Calculated results with some random noise added

approximate HSE06 predicts that C on O's site next to W on In's site in cubic In2O3 (remark: the host may rearrange around C_O–W_In(+8); C_O–W_In(+8) may not be converged; C_O(+5) may not be converged; a level of C_O–W_In may be missing) has a charge-conserving binding energy for C_O(+5) + W_In(+3) → C_O–W_In(+8) of -4.64 eV.
approximate HSE06 predicts that the Be_Ga-V_As complex in CuAu-I ordered InGaAs2 [P-4m2] (an ordered alloy) has a location of ε(+2/0) above the valence band edge of -0.07 eV.
approximate HSE06 predicts that Sn at a site normally held by In as a nearest neighbour of a vacancy left by a missing O atom in crystalline InGaZnO4, with Ga and Zn ordered in rows has a charge-neutral pair binding energy of -0.09 eV.
approximate HSE06 gives a H atom at an interstitial site beside a H atom at an interstitial site in zinc-blende GaAs a pair binding energy at total charge 0 of 2.5 eV.
approximate HSE06 predicts that indium migration by the interstitial mechanism in SnO [P4/nmm] (tetragonal, charge +1) has a diffusion barrier (within the (0 0 1) plane) of 0.89 eV.
approximate HSE06 gives the Si interstitial with Ge at a site normally held by Si as its nearest neighbour in diamond cubic Si a binding energy (positive if they attract) (Ge_Si(0) + Si_i(-1) → Ge_Si–Si_i(-1)) of -0.41 eV.
approximate r2SCAN gives migration of interstitial gold in Si2N2O [Cmc21] (orthorhombic, charge -1) a migration energy (along [0 0 1]) of 0.8 eV.
approximate HSE06 predicts that a single Sn atom replacing Hf as a nearest neighbour of the W-on-Hf substitution in monoclinic HfO2 has a position of the +1/0 level above the VBM of 3.64 eV.
approximate HSE06 predicts that Ge on Ga's site next to interstitial F in wurtzite GaN (remark: F_i can rearrange into a lower defect) has a binding energy of the pair in charge state +2 of -0.28 eV.
approximate HSE06 gives a lanthanum atom occupying a zirconium site next to tantalum on the hafnium site in Hf0.5Zr0.5O2 in hafnia's polar orthorhombic form, with Hf and Zr in alternate (001) planes a transition level above valence band (+1/0) of 0.47 eV.
approximate HSE06 gives Hf vacancy in HfSiO4 [I41/amd] a transition level above valence band (0/-2) of 1.92 eV.
approximate HSE06 predicts that a nearest-neighbor pair of zinc in place of one gallium atom and a N_O substitution in β-Ga2O3 has a location of ε(0/-1) above the valence band edge of 1.87 eV.
approximate HSE06 gives one F atom in place of a host O atom directly beside the O monovacancy in hexagonal La2O3 (remark: a level of v_O(-1) may be missing) a binding energy associated with F_O(-1) + v_O(-1) → F_O–v_O(-2) of 0.21 eV.
approximate HSE06 gives a single La atom replacing Al adjacent to the Ti-on-Al substitution in alpha-Al2O3 [R-3c] a thermodynamic +1/0 level above the valence band of 4.55 eV.
approximate HSE06 gives the Re-on-Mo substitution paired with a single C atom replacing S at nearest-neighbour distance in bulk 2H-MoS2 (remark: the donor level of Re_Mo is probably too deep) a binding energy for E_F pinned at the valence band's top of 0.26 eV.
approximate HSE06 predicts that Be on Al's site next to S on N's site in wurtzite AlN [P63mc] (remark: at or just beyond a band edge in HSE06) has a transition level above valence band (0/-1) of 5.77 eV.
approximate HSE06 predicts that interstitially diffusing Na, q = +1 in BeO (wurtzite) has an activation energy for migration (within the (0 0 1) plane) of 0.65 eV.
approximate r2SCAN gives Co atom at an interstitial site carrying total charge +1 in diamond (unpaired electrons: 2) a hopping barrier for long-range diffusion (in all three dimensions) of 0.41 eV.
approximate HSE06 predicts that In migration by the interstitial mechanism in ZnTe [F-43m] (zinc-blende, charge +3) (remark: In r2SCAN a form with the displaced host atom further from the guest, or the host further rearranged, lies up to 0.9 eV below the lowest compact form) has a kinetic barrier to long-range diffusion (in all three dimensions) of 1.27 eV.
approximate r2SCAN gives Mn hopping via vacancies in Ru [P63/mmc] (hcp, on Ru's site, paired with a vacancy of Ru) an energy barrier for diffusion (excluding formation) (in all three dimensions) of 2.15 eV.
approximate HSE06 predicts that substitutional Sr on the Zr site as a nearest neighbour of a single Sr atom replacing Zr in baddeleyite (ZrO2) (remark: the host may rearrange around Sr_Zr–Sr_Zr(-2); the host may rearrange around Sr_Zr(0)) has a binding energy (positive if they attract) (Sr_Zr(-2) + Sr_Zr(0) → Sr_Zr–Sr_Zr(-2)) of 1.08 eV.
approximate HSE06 predicts that a complex of Mg replacing a Ti atom and a Mg atom occupying a Ti site in rutile TiO2 (remark: sensitive to the host's soft mode; the host may rearrange around Mg_Ti–Mg_Ti(0)) has a fixed-charge binding energy (q = 0) of 0.9 eV.
approximate HSE06 predicts that C on O's site next to P on Si's site in alpha-quartz SiO2 (remark: the host may rearrange around C_O–P_Si(+3); C_O–P_Si(+3) may not be converged) has a pair binding energy for a Fermi level at the valence band's top of -1.1 eV.
approximate HSE06 gives Sb replacing a Si atom paired with a vacant Ge site in zinc-blende SiGe (an ordered alloy) (remark: Sb_Si–v_Ge(-2) can rearrange into a lower defect; Sb_Si–v_Ge can rearrange into a lower defect; v_Ge(-3) can rearrange into a lower defect) a defect-pair binding energy for Sb_Si(+1) + v_Ge(-3) → Sb_Si–v_Ge(-2) of 1.88 eV.
approximate r2SCAN predicts that Au atom at an interstitial site in the +1 charge state in zinc-blende InP has a rate-limiting migration barrier (in all three dimensions) of 0.63 eV.
approximate HSE06 predicts that the interstitial K atom in the +1 charge state in germanium has a migration energy (in all three dimensions) of 1.62 eV.
approximate r2SCAN gives Ta migration by the interstitial mechanism in ZnO [P63mc] (wurtzite, charge +5) (remark: In r2SCAN a form with the displaced host atom further from the guest, or the host further rearranged, lies up to 0.8 eV below the lowest compact form) a migration energy (within the (0 0 1) plane) of 1.04 eV.
approximate HSE06 predicts that a C atom at an interstitial site in 4H-SiC has a ε(+2/+1) measured down from the conduction band edge of 2.58 eV.
approximate r2SCAN predicts that interstitial Sb diffusion in Si3N4 [P63/m] (β-phase, charge -1) has an activation energy for migration (along [0 0 1]) of 0.32 eV.
approximate HSE06 predicts that the Sr_La-V_La pair in rhombohedral LaAlO3 (remark: Sr_La–v_La(-2) has rearranged away from the named sites; the host may rearrange around Sr_La–v_La(-2)) has a ε(-2/-3) measured down from the conduction band edge of 4.24 eV.
approximate r2SCAN gives interstitial Ge carrying total charge +2 in AlAs (zinc-blende) a migration barrier (in all three dimensions) of 1.4 eV.
approximate HSE06 predicts that S on N's site next to Si on B's site in cubic BN has a pair binding energy for a Fermi level at mid-gap of -2.21 eV.